{"compound": "In3Y2LuO9", "space_group": "P6_3cm, hexagonal", "system": "temperature: 300", "method": "ML-DFT-r2SCAN", "mean κ_lat at 300 K with no phonon–isotope scattering (r2SCAN phonon BTE) [W/mK]": 9.9}
{"compound": "NbRuLi2O6", "space_group": "P2/c, monoclinic", "system": "at 300 K", "method": "ML-DFT-r2SCAN", "κ_L (isotopically pure) [W/mK]": 4.2}
{"compound": "Y3GaO6", "space_group": "Pnma", "system": "at 300 K", "method": "ML-DFT-r2SCAN", "κ_L (isotopically pure) [W/mK]": 5.5}
{"compound": "AlInHgTe4", "space_group": "I-4, tetragonal", "method": "ML-r²SCAN+rVV10", "mean κ_lat at 300 K with no phonon–isotope scattering (r2SCAN phonon BTE) [W/mK]": 1.70}
{"compound": "InAsTe", "space_group": "Pnma, orthorhombic", "system": "temperature: 300", "method": "ML-DFT-r2SCAN", "mean κ_lat at 300 K with no phonon–isotope scattering (r2SCAN phonon BTE) [W/mK]": 3.9}
{"compound": "DyFeO3 (dysprosium orthoferrite)", "space_group": "P3_2, trigonal", "system": "at 300 K", "method": "ML-r²SCAN+U", "κ_L (isotopically pure) [W/mK]": 3.9}
{"compound": "YCO4Li", "space_group": "P2_12_12_1, orthorhombic", "system": "at 300 K", "method": "ML-DFT-r2SCAN", "κ_L (isotopically pure) [W/mK]": 2.59}
{"compound": "ordered In0.75Ga2.25SbS4", "space_group": "C2/m, monoclinic", "method": "ML-r²SCAN+rVV10", "mean κ_lat at 300 K with no phonon–isotope scattering (r2SCAN phonon BTE) [W/mK]": 2.48}
{"compound": "NpZnCsTe3", "space_group": "Cmcm, orthorhombic", "system": "at 300 K", "method": "ML-DFT-r2SCAN", "κ_L (isotopically pure) [W/mK]": 1.01}
{"compound": "SnAlAgSe4", "space_group": "I-4, tetragonal", "system": "at 300 K", "method": "ML-r²SCAN+rVV10", "κ_L (isotopically pure) [W/mK]": 1.96}
{"compound": "CdTm2Se2Cl4", "space_group": "P-3m1, trigonal", "method": "ML-r²SCAN+D4", "mean κ_lat at 300 K with no phonon–isotope scattering (r2SCAN phonon BTE) [W/mK]": 3.19}
{"compound": "TaCuSrS4", "space_group": "P2_1/m, monoclinic", "method": "ML-r²SCAN+rVV10", "mean κ_lat at 300 K with no phonon–isotope scattering (r2SCAN phonon BTE) [W/mK]": 1.02}